Approximate values: calculated results with some random noise added.

Turning to cubic GeTe(110) on a LaSb5O12(10-14) substrate, the approximate r2SCAN+rVV10 with HSE06 band edges valence-band edge of the film above that of the substrate amounts to about 3.8 eV.
For reference, the approximate r2SCAN+rVV10 with HSE06 band edges valence-band edge of the film above that of the substrate for PbZrO3(100) on a CuGaTe2(110) substrate is -1.27 eV.
For a system consisting of KTbS2(10-14) on a TlBiS2(10-14) substrate (remark: 4f levels left out), the approximate r2SCAN+rVV10 with HSE06 band edges valence-band edge of the film above that of the substrate is about -1.57 eV.
The value we adopt for the approximate r2SCAN+rVV10 with HSE06 band edges valence-band edge of the film above that of the substrate of F-43m TiPtSn(100) on I-42d AgAlSe2(101) is 1.04 eV.
This section concerns RbCl(110) on a CuAlS2(110) substrate, whose valence-band edge of the film above that of the substrate in approximate r2SCAN+rVV10 with HSE06 band edges is -2.3 eV.
For AlInP2(100) [zincblende (110)] on a LuN(100) substrate, approximate r2SCAN+rVV10 with HSE06 band edges gives the valence-band edge of the film above that of the substrate as about -0.1 eV.
According to approximate r2SCAN+rVV10 with HSE06 band edges, the valence-band edge of the film above that of the substrate for Ag2BaGeS4(110) on a cubic HfO2(111) substrate equals 2.12 eV.
For cubic LaAlO3(110) on a RbHgF3(110) substrate, the approximate r2SCAN+rVV10 with HSE06 band edges valence-band edge of the film above that of the substrate is 0.80 eV.
Checked the approximate r2SCAN+rVV10 with HSE06 band edges valence-band edge of the film above that of the substrate for SrZnF4(001) on a MgS(100) substrate and got about -3.02 eV.
